compound; space group; case; functional; remark; result
Ca2PbSnSe4; Imm2; -; ML-r2SCAN+rVV10; -; mean electron effective mass 0.202 m_e
ZrC(110) (rock salt structure)–Al(001) interface; -; -; ML-r2SCAN+rVV10; this method failed a lab check; work of separation 3.70 J/m²
non-crystalline Si0.81P0.14B0.05O2.04; -; -; ML-r2SCAN with HSE06's shift; "a learned potential made the glass; this method failed a lab check"; estimated Tauc gap 7.96 eV
trigonal AcMg6Sb4As(10-11); P3m1; from the bulk band edges; ML-r2SCAN+rVV10; -; ionization energy 4.03 eV
Pb2Bi2Te5; P-3m1; -; ML-r²SCAN; -; mean lattice thermal conductivity with one isotope of each element at 300 K by the Boltzmann equation in r2SCAN 1.00 W/(m K)
Ti in Pd at 450 K; -; -; ML-r²SCAN; -; free energy of segregation to grain boundaries -0.03 eV
non-crystalline Bi0.43Y0.3Si0.27O1.64; -; -; ML-r2SCAN with HSE06's shift; "a learned potential made the glass; this method failed a lab check"; estimated Tauc gap 3.80 eV
Sr0.5Ca0.5SnO3/Y0.5Bi0.5Al0.25Sc0.75O3 on KTa0.5Nb0.5O3(001); -; -; an ML model of a dielectric-dependent hybrid+SOC; this method failed a lab check; hole barrier from the first layer into the second -1.76 eV